Estimates only: a machine-learned model predicted what each named method would give, and no value below is a calculation or measurement. Some random noise has been added.

For an extra Na atom between lattice sites attached to the C2V complex in Si, ML-HSE06 gives the trapping energy (energy released when the neutral cluster binds one more neutral interstitial) as about 3.5 eV.
Method: ML-r2SCAN; property: best-site segregation energy (interface minus semiconductor interior); structure: the N_i defect placed at the Gd3Si5-on-Si(110) interface (remark: an idealized interface); value: about -3.0 eV.
For the association energy (energy released on pairing, with all species neutral) for the Au_i defect trapped at a vacancy on the Si sublattice in ZrSiO4, the ML-HSE06 value is 8.2 eV.
The short answer is that the ML-r2SCAN interfacial segregation energy for the TiSb/Si(001) interface with S on the Si sublattice (remark: an idealized interface) is about -3.32 eV.
ML-r2SCAN+rVV10 puts the relaxed separation energy per unit area for a film of Ni(001) on baddeleyite-type ZrO2(-111) with 6.8 Si atoms per square nanometre at the interface (remark: this method failed a lab check: a work of adhesion's change between two substrates) at about 1.6 J/m2.
As for the Nb(110)/NbO(110) (niobium monoxide structure) boundary decorated with 13.0 Cl atoms per square nanometre (remark: this method has passed no lab check, and failed one on pairs that react), the relaxed adhesion energy (work per area to split the interface, minimized over which surface keeps the impurity) with ML-r2SCAN+rVV10 comes out at about 1.9 J/m2.
Note that the ML-HSE06 pair binding energy for an interstitial Fe atom as a nearest neighbour of an extra Ni atom between lattice sites in fluorite CeO2 (remark: all defects neutral) is 1.2 eV.
What does ML-r2SCAN give for the interfacial segregation energy of an interface between Ca5Ge3 and Si(110) containing Mg occupying one Si site (remark: an idealized interface)? about -3.0 eV.
Based on ML-r2SCAN, the work of separation after relaxation for Al2SiO5(001) (andalusite structure) covered first with O at a dose of 2.5e14 cm^-2 and then with Pt(111) (remark: not checked against measurements) is estimated at about 0.4 J/m2.
[ML-r2SCAN] The relaxed work of separation (cost per unit area of detaching the film, with the impurity on the more favourable face) for the Ca(111)/N-ended Ta2N(11-21) (ε-Fe2N structure) interface after the addition of Cr impurities at 2.9e14 cm⁻² (remark: not checked against measurements) is about 1.9 J/m2.
ML-r2SCAN | Pt at an interstitial site in the interfacial region of Ni3Si/SiGe(001) (remark: an idealized interface) | interfacial segregation energy | -2.17 eV
For a system consisting of Sb occupying one S site with an empty Zn lattice site as its nearest neighbour in ZnS (F-43m), the ML-HSE06 pair binding energy (energy of the isolated neutral defects minus that of the neutral pair) is 2.20 eV.
Entry for a complex of W on the Si sublattice and the S-on-Si substitution at nearest-neighbour separation in SiGe, ordered as zinc blende (the real alloy is random): ML-HSE06 neutral complex binding energy = 1.7 eV.
In this work, the work of separation (relaxed, with the impurity staying on whichever surface gives the lower energy) for the Al(111)-on-TiSi2(010) (C49 structure) interface carrying F at a dose of 1.3e15 cm^-2 (remark: this method has passed no lab check, and failed one on pairs that react) at the ML-r2SCAN+rVV10 level is 0.7 J/m2.
With exchange and correlation described by ML-r2SCAN+rVV10, the work of separation (relaxed separated slabs minus the joined interface, per unit area, with the impurity on its preferred side) for B-ended aluminium diboride-type YB2(0001) covered first with Cl at a dose of 1.4e15 cm^-2 and then with NiAl(110) (remark: this method has passed no lab check, and failed one on pairs that react) is about 1.62 J/m².
ML-HSE06 | Si (Fd-3m) containing an extra Na atom between lattice sites and an interstitial H atom as nearest neighbours | pair stabilization energy (energy saved by combining two neutral defects into a neutral complex) | about 1.2 eV
